Surrogate-model predictions

Compound; Symmetry; System; Theory; Remark; Result
LiTaO3; R3c; Pd_int^0, rhombohedral; estimated HSE06; -; diffusion barrier 0.79 eV
α-quartz SiO2; -; interstitial Fe next to interstitial H; surrogate HSE06; shallow levels aren't counted; ε(+1/0) above the valence band maximum 4.81 eV
β-Si3N4; -; substitutional N on the Si sublattice next to substitutional S on the N sublattice; ML-HSE06; -; pair binding energy at total charge +2 1.29 eV
diamond; -; Ba_C-Si_C pair; surrogate HSE06; -; binding energy of the neutral pair 1.79 eV
silicon; -; Mg_i(0); ML-HSE06; -; migration barrier 1.31 eV
TiO2; I41/amd; interstitial Mo diffusion, anatase, charge +4; ML-predicted r2SCAN; -; migration enthalpy 1.73 eV
beta-Ga2O3; C2/m; single H interstitial directly beside C at an interstitial site; ML-estimated HSE06; -; binding energy (positive if they attract) (between neutral defects) 0.78 eV
ZnS; -; Br in interstitial configuration [-1], zinc-blende; ML-predicted r2SCAN; -; activation energy for migration 0.65 eV